Predictions of a model fitted to DFT for real and hypothetical materials

ML-DFT-r2SCAN run on cubic CuIr₂La₄ intermetallic [No. 227], copper–iridium anti-site defect pair, charge: 0 finished: formation energy of a close antisite pair = 0.21 eV
ML-DFT-r2SCAN run on CaCr2S4 [Pmma] finished: predicted bandgap = 1.39 eV